Calculated results with some random noise added

approximate HSE06 gives the (Al_Hf–In_Hf) defect complex in monoclinic hafnium dioxide a binding energy (positive if they attract) (Al_Hf(-1) + In_Hf(-1) → Al_Hf–In_Hf(-2)) of -0.16 eV.
approximate HSE06 predicts that La on Al's site next to interstitial O in α-Al2O3 [R-3c] has a binding energy (positive if they attract) (La_Al(0) + O_i(-2) → La_Al–O_i(-2)) of 0.65 eV.
approximate HSE06 predicts that interstitial Zr diffusion in hafnium orthosilicate [#141] (zircon-type, charge state +2) has a migration barrier (along [0 0 1]) of 0.01 eV.
approximate HSE06 predicts that the (S_O–Si_Ga) defect complex in β-gallia (remark: S_O–Si_Ga(+5) has rearranged away from the named sites; S_O–Si_Ga(+5) may not be converged; the host may rearrange around S_O–Si_Ga(+5)) has a transition level above valence band (+5/+3) of 0.88 eV.